Surrogate-model predictions

| formula | theory | remark | ideal work of separation (W_sep) [J m-2] |
|---|---|---|---|
| P63/mmc Co(10-11)/R-3 ZnPdF6(0001) stack | ML-predicted r2SCAN+rVV10 | this method failed a lab check: work of separation | 2.83 |
| Fd-3m Bi2Ru2O7(100) on Fm-3m MgS(100) | ML-predicted r2SCAN+rVV10 | this method failed a lab check: work of separation | 1.01 |
| Pnma Ir2Si(100)/Pbam Ru5Si3(110) stack | ML-predicted r2SCAN+rVV10 | - | 4.74 |
| Pm-3m CoAl(100)/Pm-3m ThRh3(110) stack | ML-predicted r2SCAN+rVV10 | - | 5.17 |
| P63/mmc Pm(0001)/R-3m KPrS2(10-14) stack | ML-predicted r2SCAN+rVV10 | this method failed a lab check: work of separation | 1.16 |
| I4/mmm Pa(101)/R-3m NaLuS2(10-14) stack | ML-predicted r2SCAN+rVV10 | this method failed a lab check: work of separation | 1.38 |
| P6/mmm LaCu2(0001) on Pm-3m TbMg(100) | ML-predicted r2SCAN+rVV10 | - | 2.51 |
| P3121 Te(10-10)/Fm-3m SnTe(100) stack | ML-predicted r2SCAN+rVV10 | - | 0.36 |